Output of a DFT surrogate for known or invented materials (not calculations)

ML-DD-RSH-CAM run on tetragonal SrWO4 (space group I4_1/a), Nb replacing W (remark: further charges may be stable) finished: (0/−) thermodynamic transition level above the valence band edge = 2.89 eV
ML-HSE06 run on tetragonal AgCd2AlS4 (space group I-42m), Mn replacing Al (remark: further charges may be stable) finished: (0/−) thermodynamic transition level above the valence band edge = 0.78 eV